Machine-learning estimates:

Calculations on the (010) surface of BaGeHfO₅ (space group C2/c, no. 15) (from the bulk band edges) with ML-HSE yield an IP of 7.68 eV.
Calculations on the (0001) surface of Ag₂BaCaP₂ (space group P3̄m1, no. 164) (from the bulk band edges) with ML-r²SCAN yield an IP of 1.72 eV.